Machine-learning estimates, not calculations

Q: What does ML-predicted HSE give for Be on Si's site next to interstitial N in 4H-SiC (P63mc) (remark: shallow levels aren't counted)?
A: The (+/2+) charge transition level below the CBM is 3.01 eV.